Machine-learning estimates, not calculations

{"compound": "monoclinic HfO2", "space_group": "P21/c", "system": "B on Hf's site next to Sc on Hf's site", "method": "estimated HSE06 hybrid DFT", "remark": "shallow levels aren't counted", "charge-state transition level (2-/3-) under the CBM [eV]": 0.29}